# Values estimated by a neural network for real and hypothetical materials

orthorhombic InK3Sb2 [No. 72]; ML-r²SCAN+rVV10; average electron effective mass 0.41 m₀
Y3Ti deposited on amorphous Al2O3; ML-r²SCAN (remark: a learned potential made the glass; this method failed a lab check); WF_eff 3.40 eV
Ca3FeN3 [Cmcm], (001) surface, from the bulk band edges; ML-HSE; valence band maximum below the vacuum level 3.65 eV
orthorhombic Si5Y6 (210) [No. 72]; ML-r²SCAN; work function Φ 3.24 eV